Machine-learning estimates, not calculations

When Ta(110) on Si3N4(10−10) (α-silicon nitride structure) is calculated with ML-r2SCAN+rVV10 (remark: this method failed its lab check), the interface separation energy is 3.42 J m-2. We ran ML-r2SCAN+rVV10 on tetragonal yttrium tetraboride (100) on a rhombohedral KYS2(0001) substrate (remark: this method failed a lab check: work of separation) and found that its work of separation per unit area is 1.1 J m-2. We ran ML-r2SCAN+rVV10 on orthorhombic Nb2B3(010) on a cubic lanthanum aluminate (110) substrate (remark: this method failed a lab check: work of separation) and found that its work of separation per unit area is 2.11 J m-2. When orthorhombic dinickel germanide (100) on an orthorhombic gold(III) oxide (010) substrate is calculated with ML-r2SCAN+rVV10 (remark: this method failed a lab check: work of separation), the work of separation per unit area is 2.61 J m-2. We ran ML-r2SCAN+rVV10 on tetragonal copper dialuminide (211) on a hexagonal beryllium(10-10) substrate and found that its work of separation per unit area is 2.62 J m-2. We ran ML-r2SCAN+rVV10 on rhombohedral molybdenum diboride (10-11) on a cubic sodium bromide (100) substrate (remark: this method failed a lab check: work of separation) and found that its work of separation per unit area is 0.68 J m-2. We ran ML-r2SCAN+rVV10 on Fm-3m ScS(100) on I-42d SiO2(100) (remark: this method failed a lab check: work of separation) and found that its work of separation per unit area is 1.94 J m-2. When Al(001) on MgB-ended MgB2(10−14) (aluminium diboride structure) is calculated with ML-r2SCAN+rVV10 (remark: this method has passed no lab check, and failed one on pairs that react), the interface separation energy is 1.97 J m-2.